## NbInSr$_{2}$O$_{6}$ (P2$_{1}$/c, #14), lithium incorporated on the strontium sublattice
ML-r2SCAN with HSE06 band edges results
remark: further charges may be stable
transition level above valence band (0/-1): 1.0 eV

## TiSn3O8 (Immm), V on Sn's site
ML-r2SCAN with HSE06 band edges results
remark: further charges may be stable
transition level above valence band (0/-1): 2.7 eV

## GaInCu$_{2}$Te$_{2}$Se$_{2}$ (C2, #5), manganese incorporated on the indium sublattice
ML-r2SCAN+rVV10 with HSE06 band edges results
remark: further charges may be stable
transition level above valence band (0/-1): 0.2 eV

## ordered Mg$_{0.25}$Zn$_{0.75}$S (Pmc2$_{1}$, #26), magnesium on the sulfur site
ML-r2SCAN+rVV10 with HSE06 band edges results
remark: further charges may be stable
transition level above valence band (0/-1): 3.2 eV